Machine-learning estimates, not calculations

surrogate r2SCAN+rVV10 gives the YPd₃(100) [Pm3̄m]/ErSb(100) [Fm3̄m] interface an ideal work of separation (W_sep) of 2.45 J/m2.

surrogate r2SCAN+rVV10 gives the B₂O₃(011̄1) [P3₁21]/ZnTe(110) [F4̄3m] interface an ideal work of separation (W_sep) of 0.21 J/m2.

surrogate r2SCAN+rVV10 gives Fm-3m Al(100) on Pnma TiSi(210) an ideal work of separation (W_sep) of 2.18 J/m2.

surrogate r2SCAN+rVV10 gives the YI₃(0001) [R3̄]/PbCl₂(001) [Pnma] interface an ideal work of separation (W_sep) of 0.24 J/m2.

surrogate r2SCAN+rVV10 predicts that the Zr(0001) [P6₃/mmc]/SrCaGe(001) [Pnma] interface (remark: this method failed a lab check: work of separation) has an ideal work of separation (W_sep) of 1.71 J/m2.

surrogate r2SCAN+rVV10 gives the W₂B(001) [I4/mcm]/Ir(100) [Fm3̄m] interface an ideal work of separation (W_sep) of 7.55 J/m2.

surrogate r2SCAN+rVV10 gives the Pt(100) [Fm3̄m]/Fe₃Al₂Si₄(021) [Cmcm] interface an ideal work of separation (W_sep) of 4.98 J/m2.

surrogate r2SCAN+rVV10 gives Fm-3m TiN(100) on Pnnm CaCl2(010) (remark: this method failed a lab check: work of separation) an ideal work of separation (W_sep) of 0.34 J/m2.

surrogate r2SCAN+rVV10 gives Fm-3m CaF2(111) on P-3m1 Pd3P2S8(0001) an ideal work of separation (W_sep) of 0.14 J/m2.

surrogate r2SCAN+rVV10 predicts that the BaZnO₂(011̄2) [P3₁21]/Ba₂SnO₄(001) [I4/mmm] interface has an ideal work of separation (W_sep) of 0.7 J/m2.

surrogate r2SCAN+rVV10 gives the LiPd(101̄1) [P6̄m2]/Ag₂GeS₃(100) [Cmc2₁] interface (remark: this method failed a lab check: work of separation) an ideal work of separation (W_sep) of 1.45 J/m2.

surrogate r2SCAN+rVV10 predicts that the B(011̄2) [R3̄m]/KI(100) [Fm3̄m] interface has an ideal work of separation (W_sep) of 0.53 J/m2.

surrogate r2SCAN+rVV10 gives the Ge(111) [Fd3̄m]/RbHoS₂(0001) [R3̄m] interface an ideal work of separation (W_sep) of 0.32 J/m2.

surrogate r2SCAN+rVV10 predicts that the Ca₂Pt₃O₈(0001) [R3̄m]/K₃Bi(101̄0) [P6₃/mmc] interface has an ideal work of separation (W_sep) of 1.17 J/m2.

surrogate r2SCAN+rVV10 gives Nb(110) in contact with Mo-ended Mo₃Si(110) (A15 type) (remark: this method has passed no lab check, and failed one on pairs that react) a separation work of 4.67 J/m2.

surrogate r2SCAN+rVV10 gives Ca(111) on Y2Si2O7(110) (thortveitite structure) (remark: this method failed a lab check: a work of adhesion's change between two substrates) a separation work of 1.16 J/m2.